Output of a DFT surrogate for possibly hypothetical materials.

We ran ML-r2SCAN+rVV10 on Cs3LiAg2Bi2 (C2/m) (at 300 K) and found that its frequency at 50% cumulative lattice thermal conductivity is 18.9 cm⁻¹.